Br1 Cu1 Sb4 Se3 in #2 by ML-r2SCAN+rVV10 → bulk modulus 23 GPa
Cr1 La1 Sn3 in #194 by ML-r2SCAN meta-GGA → estimated band gap 0.0 eV
IrSn–F-terminated diamond(110) interface by ML-r2SCAN meta-GGA → interface energy -3.8 J/m²
Hf2 I1 Lu1 O5 in #12 by ML-r2SCAN meta-GGA → mean electron effective mass 1.7 electron masses
amorphous Mg38Si31La31 oxide by ML-r2SCAN meta-GGA (remark: a learned potential made the glass) → estimated gap with tail states 4.3 eV
Al2 Mg4 Te7 in #5 by ML-r2SCAN meta-GGA → bulk modulus 32 GPa
Ccce AuSn4(010) on P2/c GdTaO4(010) by ML-r2SCAN+rVV10 with HSE06 band edges (remark: this method failed a lab check; 4f levels left out) → electron barrier 1.1 eV
As1 P1 Sn1 Zn1 in #24, carbon on the arsenic site, in the growth environment that most promotes this defect by ML-r2SCAN with HSE06 band edges (remark: further charges may be stable) → formation energy with Fermi level in mid gap 2.3 eV